Estimates, from a fitted model

For each compound: ML-estimated longitudinal sound speed [mm/μs]; ML-estimated room-temperature thermal conductivity [W/(m K)]; ML-estimated bulk modulus [GPa]
Ni₄Sb₁₀.₅Sn₁.₅ = 4.2 20.1 90
TaNbAg = 4.5 34.1 170
Ag₂S₀.₉₆Te₀.₀₄ [#14] = 3.1 0.301 59
SBr₄ (sulfur tetrabromide) = 2.0 0.98 9
Ca₅Ge₂As₆ = 4.6 1.67 53
Ge0.99Bi0.01Te = 3.3 1.84 36
HPbI₅ = 1.8 0.486 10
Na₂La₄O₇ = 5.1 1.75 90
Al₀.₅₃Fe₀.₄₇N = 8 28.5 180
Ba0.05Ca1.95MgBi2 = 3.4 1.16 37
Mn₀.₈H₀.₂Pt₃ = 4.3 28.4 230
AlSiTe3 = 3.1 1.24 32
InLiK₂P₂ = 4.4 1.97 30
GdAgTe₂ = 3.1 0.88 44
Ir0.1Rh0.9 = 5.9 126 280
Cu₃Tm₀.₇Sb₀.₃S₄ = 4.6 1.49 72